| compound | theory | remark | effective work function [eV] |
|---|---|---|---|
| Al₂O₃–crystalline W₃AlN₄ interface, with 4.5 interfacial O atoms per nm² | ML-r2SCAN | a learned potential made the glass; this method failed a lab check | 4.66 |
| Sr3Hf on amorphous HfSiO4 | ML-r2SCAN | a learned potential made the glass; this method failed a lab check | 3.64 |
| largely disordered IrTi on amorphous HfSiO4 | ML-r2SCAN | a learned potential made the glass; this method failed a lab check | 4.27 |
| Al₂O₃–crystalline Ag₃Ru interface | ML-r2SCAN | a learned potential made the glass; this method failed a lab check | 4.60 |
| SiO₂–Co₃Al interface | ML-r2SCAN | a learned potential made the glass; this method failed a lab check | 4.11 |
| ZrO₂–Ta₃Be interface | ML-r2SCAN | a learned potential made the glass; this method failed a lab check | 3.94 |
| Al₂O₃–crystalline OsPt interface, with 4.5 interfacial O atoms per nm² | ML-r2SCAN | a learned potential made the glass; this method failed a lab check | 6.01 |
| HfSiO₄–crystalline Mo₃AlC₄ interface | ML-r2SCAN | a learned potential made the glass; this method failed a lab check | 4.30 |
| SiO₂–Mo₃Pd interface | ML-r2SCAN | a learned potential made the glass; this method failed a lab check | 4.21 |
| ZrO₂–Pt₃Be interface | ML-r2SCAN | a learned potential made the glass; this method failed a lab check | 4.91 |
| ZrO₂–Ta₃Fe interface | ML-r2SCAN | a learned potential made the glass; this method failed a lab check | 3.93 |
| HfO₂–LaPt interface, with 4.5 interfacial O atoms per nm² | ML-r2SCAN | a learned potential made the glass; this method failed a lab check | 3.65 |
| ZrO₂–crystalline VTa interface, with 7 interfacial O atoms per nm² | ML-r2SCAN | a learned potential made the glass; this method failed a lab check | 3.91 |
| ZrO₂–crystalline NbAlN₂ interface, with 7 interfacial O atoms per nm² | ML-r2SCAN | a learned potential made the glass; this method failed a lab check | 4.42 |
| SiO₂–Tl₃Ba interface | ML-r2SCAN | a learned potential made the glass; this method failed a lab check | 3.07 |
| Os3Sr on amorphous HfSiO4 with 7 O/nm² between them | ML-r2SCAN | a learned potential made the glass; this method failed a lab check | 3.85 |
| crystalline Hf3Ta on amorphous HfO2 with 7 O/nm² between them | ML-r2SCAN | a learned potential made the glass; this method failed a lab check | 3.56 |
| HfO₂–AgV interface, with 4.5 interfacial O atoms per nm² | ML-r2SCAN | a learned potential made the glass; this method failed a lab check | 4.30 |
| HfO₂–crystalline Ti₃Nb interface, with 7 interfacial O atoms per nm² | ML-r2SCAN | a learned potential made the glass; this method failed a lab check | 3.74 |
| GaNb on amorphous SiO2 | ML-r2SCAN | a learned potential made the glass; this method failed a lab check | 4.33 |
| ZrO₂–crystalline Hf₃TaN₄ interface | ML-r2SCAN | a learned potential made the glass; this method failed a lab check | 4.08 |
| Al₂O₃–InSn interface | ML-r2SCAN | a learned potential made the glass; this method failed a lab check | 4.13 |
| HfO₂–MnTa interface | ML-r2SCAN | a learned potential made the glass; this method failed a lab check | 3.82 |
| Ni3Ta on amorphous SiO2 | ML-r2SCAN | a learned potential made the glass; this method failed a lab check | 4.27 |
| HfSiO₄–Nb₃Sb interface | ML-r2SCAN | a learned potential made the glass; this method failed a lab check | 4.30 |
| Al₂O₃–crystalline CuWC₂ interface | ML-r2SCAN | a learned potential made the glass; this method failed a lab check | 4.47 |
| HfO₂–Lu₃Ni interface | ML-r2SCAN | a learned potential made the glass; this method failed a lab check | 3.30 |
| ZrO₂–crystalline Ir₃Re interface | ML-r2SCAN | a learned potential made the glass; this method failed a lab check | 4.80 |
| HfO₂–crystalline HfN interface | ML-r2SCAN | a learned potential made the glass; this method failed a lab check | 3.55 |
| HfO₂–Cd₃Ga interface, with 4.5 interfacial O atoms per nm² | ML-r2SCAN | a learned potential made the glass; this method failed a lab check | 4.65 |
| SiO₂–Ca₃Sb interface | ML-r2SCAN | a learned potential made the glass; this method failed a lab check | 2.91 |
| HfO₂–crystalline Ir₃W interface, with 2 interfacial O atoms per nm² | ML-r2SCAN | a learned potential made the glass; this method failed a lab check | 4.88 |